A fitted model's guesses for materials that may not exist (not calculations).

| Crystal | Symmetry | System | Theory | Remark | Result |
|---|---|---|---|---|---|
| Bi2S3O9 | P21/c, monoclinic | neutral O-site vacancy, O-rich conditions | ML-DFT (r2SCAN) | - | ΔEf 2.82 eV |
| CaTiSnP3O12 | P21, monoclinic | - | ML-r2SCAN+U | - | average electron effective mass 0.86 mₑ |
| Ru2Si | Pnnm | Si and Ru on each other's sites, charge: 0 | ML-DFT (r2SCAN) | - | energy cost of swapping two nearby atoms 2.10 eV |
| RbLiSnBi2 intermetallic | R-3m, rhombohedral | - | ML-DFT (r2SCAN) | - | enthalpy of formation -0.37 eV/atom |
| AlN(0001) with a C49-TiSi2 overlayer | - | - | ML-DFT (r2SCAN) | - | interface energy E_int 2.02 J m⁻² |
| P in the Cu matrix (T = 750 K) | - | - | ML-DFT (r2SCAN) | - | segregation free energy at grain boundaries (ΔF_seg) -0.84 eV |
| WPbP2O8 | C2/c, monoclinic | - | ML-r2SCAN+U | - | hole effective mass 7.5 mₑ |
| AlGe4 (aluminum germanide) | I41/a, tetragonal | - | ML-DFT-PBEsol | - | incompressibility 64 GPa |
| Al2SnO5 | Cmcm | interstitial F | an ML model of the study of a defect (r2SCAN, against HSE06's band edges, with one trapped carrier's self-interaction removed) | further charges may be stable | defect formation energy (DFE) with EF at the center of the band gap, under defect-favoring growth conditions 1.78 eV |
| IrO2(110)–1L BiOBr interface | - | - | ML-r2SCAN+rVV10 | - | unrelaxed work of adhesion 0.74 J m⁻² |
| F-43m SiC(110) on P3221 SiO2(01-11) | - | - | ML-r2SCAN+rVV10 | this method failed a lab check | ideal work of separation (W_sep) 2.15 J m⁻² |
| Hf3Mn8In intermetallic | P3m1, trigonal | - | ML-DFT (r2SCAN) | - | predicted electronic band gap 0.00 eV |
| LaAlIn intermetallic | P-62m, hexagonal | - | ML-DFT-PBEsol | - | ρ(300 K) 58 μΩ-cm |
| a-Hf0.6Sc0.4O1.8 on top of 1L MoS2 | - | - | ML-r2SCAN with hybrid band edges | a learned potential made the glass; this method failed a lab check | conduction band offset Ec(Hf0.6Sc0.4O1.8) − Ec(MoS2) 2.54 eV |
| SnSi15C16 | P3m1, trigonal | - | ML-HSE06+D3 | - | predicted electronic band gap 2.65 eV |
| CaAlF5 | C2/c | O on F's site | ML-r2SCAN with HSE06 band edges | further charges may be stable | E(0/+) - E_VBM 1.40 eV |